A fitted model's guesses for known or invented materials (not calculations):

Within ML-r²SCAN, cubic AuNiGa2 in Fm-3m is found to have a G-modulus of 18.2 GPa.

PbTi3Ga2O8 in R-3m was studied in ML-r2SCAN+U, where its G-modulus equals 62 GPa.

Within ML-r²SCAN, orthorhombic VNi14Si in Pmmm is found to have a G-modulus of 95 GPa.

Within ML-r2SCAN+rVV10, La3Dy6TmTe6S11 in R3m is found to have a G-modulus of 21.7 GPa.

trigonal Hf2Zr4Pb2SnC4 in P3m1 was studied in ML-r²SCAN, where its G-modulus equals 83 GPa.

Within ML-r²SCAN, triclinic K6LiCa6Te3O9F13 in P-1 is found to have a G-modulus of 23.1 GPa.

Ra2Mo2Ag in Immm was studied in ML-GGA-PBEsol, where its G-modulus equals 15.2 GPa.

Within ML-r²SCAN, monoclinic CuRu3PdAs in P2/m is found to have a G-modulus of 84 GPa.